Estimated by a model fitted to DFT

4H-SiC [P63mc], B substituting for C as a nearest neighbour of Ga occupying one C site by ML-HSE06 → binding energy (positive if they attract) (B_C(0) + Ga_C(+1) → B_C–Ga_C(+1)) 1.27 eV